Estimated by a model fitted to DFT

Compound & Space group & Case & Functional & Result \\
\hline
Ge & Fd-3m & migration of interstitial Ba, diamond-cubic, charge +2 & ML-estimated r2SCAN & rate-limiting migration barrier 1.41 eV \\
ZrO2 & P21/c & vanadium migration by the interstitial mechanism, monoclinic, charge +2 & ML-predicted r2SCAN meta-GGA & migration barrier 2.71 eV \\
AlAs & - & N interstitial, q = +2, zinc-blende & ML-r2SCAN & long-range migration barrier 1.58 eV \\
SiC & - & 0 state of N_C with a neighbouring V_C, 4H & ML-estimated HSE06 & long-range migration barrier 3.83 eV \\
CaF2 & - & mobile interstitial Te in the -2 charge state, fluorite-type & ML-predicted HSE06 & kinetic barrier to long-range diffusion 1.16 eV \\
C & - & I_i with charge -1, diamond-cubic & ML-predicted r2SCAN & migration barrier 6.28 eV \\
α-Al2O3 & - & P substituting O and migrating via a O vacancy in charge state +1 & estimated r2SCAN & migration barrier 2.66 eV \\
GeO2 & P42/mnm & Cr_int in the +2 charge state, rutile & ML-predicted HSE06 & energy barrier for diffusion (excluding formation) 0.88 eV \\
ZnS & F-43m & interstitial Hf in the +1 charge state, zinc-blende & ML-r2SCAN & migration energy 1.42 eV \\
zinc-blende GaP & - & I_int with charge -1 & ML-HSE06 & migration energy 1 eV \\